Machine-learning estimates, not calculations

| Formula | Space group | Case | Theory | Result |
|---|---|---|---|---|
| alpha-Al2O3 | R-3c | one Ga atom in place of a host Al atom and the Sb_Al substitutional defect on neighbouring sites | ML-estimated HSE06 | complex binding energy with E_F at the valence band's top -0.1 eV |
| Si | - | substitutional S adjacent to a vanadium interstitial defect | surrogate HSE06 hybrid DFT | binding energy Eb (S_Si¹⁺ + vanadium_i¹⁺ ⇌ (S_Si-vanadium_i)²⁺, positive = bound) 0.74 eV |
| monoclinic HfO2 | P21/c | single K atom replacing Hf directly beside interstitial Li | ML-estimated HSE06 | fixed-charge binding energy (q = 0) 0.65 eV |
| 4H-SiC | - | complex of nitrogen replacing a carbon atom and yttrium substituting for carbon | ML-HSE06 | binding energy (attraction positive) for N_C(+1) + Y_C(0) → N_C–Y_C(+1) 0.66 eV |
| zinc-blende GaAs | F-43m | Cu_Ga-Li_Ga complex | ML-predicted HSE06 | binding energy of the 0 complex 0.44 eV |
| crystalline InGaZnO4, with Ga and Zn ordered in rows | - | first-neighbour pair formed by Sb at a site normally held by Ga and Sr occupying one Zn site | estimated HSE06 | binding energy (positive if they attract) (Fermi level at the valence band's top) -0.16 eV |